Estimated by a model fitted to DFT

Formula; Functional; Remark; Work of separation [J/m²]
Au(100) grown on ZnTe(111)B; ML-estimated r2SCAN+rVV10; this method failed a lab check: work of separation; 1.12
P6/mmm YSi2(11-20) on P6422 TaSi2(0001); ML-estimated r2SCAN+rVV10; -; 2.66
Im-3m Na(110) on P42/mnm RuIn3(101); ML-estimated r2SCAN+rVV10; this method failed a lab check: work of separation; 1.33
Ta2Si(112) (CuAl2 structure)/Ag(001) interface; ML-estimated r2SCAN+rVV10; this method has passed no lab check, and failed one on pairs that react; 2.64
P4/nmm ZrSiS(001) on Fm-3m AcH2(110); ML-estimated r2SCAN+rVV10; -; 1.29
P4mm PbTiO3(100) on P21/c Ba2TiO4(001); ML-estimated r2SCAN+rVV10; -; 1.42
Co2FeAl(111) grown on YAg(110); ML-estimated r2SCAN+rVV10; -; 3.53
Tm(0001) grown on YB2(10-11); ML-estimated r2SCAN+rVV10; -; 2.72
NbO(100) grown on TbN(100); ML-estimated r2SCAN+rVV10; this method failed a lab check: work of separation; 2.91
Im-3m Fe(110) on Ccce AuSn4(001); ML-estimated r2SCAN+rVV10; -; 2.56
C2/m NbSb2(001) on P-31c Ti3O(0001); ML-estimated r2SCAN+rVV10; -; 3.84
Li2SiO3(100) (lithium metasilicate structure)/Sr(111) interface; ML-estimated r2SCAN+rVV10; this method failed a lab check: a work of adhesion's change between two substrates; 0.42
P-6m2 ZrTe(10-11) on I4/mcm Ta5Ge3(101); ML-estimated r2SCAN+rVV10; -; 3.34
ScNi2(100) grown on BeSiN2(010); ML-estimated r2SCAN+rVV10; this method failed a lab check: work of separation; 3.08
TaC(001) (rock salt structure)/Be(0001) interface; ML-estimated r2SCAN+rVV10; this method has passed no lab check, and failed one on pairs that react; 2.07
ScNi2(110) grown on Co2MnGa(110); ML-estimated r2SCAN+rVV10; -; 4.09